Calculated results with some random noise added

| compound | symmetry | case | method | remark | result |
|---|---|---|---|---|---|
| 4H-SiC | P63mc | B on Si's site next to a vacancy of Si | approximate HSE06 | B_Si–v_Si can rearrange into a lower defect; v_Si can rearrange into a lower defect | pairing energy for EF at midgap (energy cost of separating the pair) -0.13 eV |
| α-alumina | - | complex of Ti at the Al position and Si at the Al position | approximate HSE06 | some electrons of Si_Al(-3) may be the host's own | pairing energy for Si_Al[−3] + Ti_Al[−1] -> (Si_Al-Ti_Al)[−4] (energy cost of separating the pair) -0.44 eV |
| zinc-blende GaAs | F-43m | As on Ga's site next to a vacancy of Ga | approximate HSE06 | As_Ga–v_Ga can rearrange into a lower defect; v_Ga can rearrange into a lower defect | pairing energy for As_Ga[+1] + V_Ga[−3] -> (As_Ga-V_Ga)[−2] (energy cost of separating the pair) 1.3 eV |
| β-silicon nitride | - | complex of P at the Si position and Mg at the Si position | approximate HSE06 | - | pairing energy for Mg_Si[−2] + P_Si[+1] -> (Mg_Si-P_Si)[−1] (energy cost of separating the pair) 1.36 eV |
| silicon | - | complex of an O interstitial defect and substitutional Sb | approximate HSE06 | - | pairing energy for neutral defects (energy cost of separating the pair) 0.06 eV |
| gallium nitride | - | complex of S at the N position and C at the Ga position | approximate HSE06 | the host may rearrange around C_Ga–S_N(0) | pairing energy for neutral defects (energy cost of separating the pair) 1.52 eV |
| HfO2 | Pca21 | N on O's site next to a vacancy of O | approximate HSE06 | N_O–v_O(+5) may not be converged; a level of N_O–v_O may be missing | pairing energy for N_O[+3] + V_O[+2] -> (N_O-V_O)[+5] (energy cost of separating the pair) -0.46 eV |
| molybdenite (molybdenum disulfide) | P6₃/mmc, No. 194 | complex of Ta at the Mo position and O at the S position | approximate HSE06 | - | pairing energy for neutral defects (energy cost of separating the pair) 0.33 eV |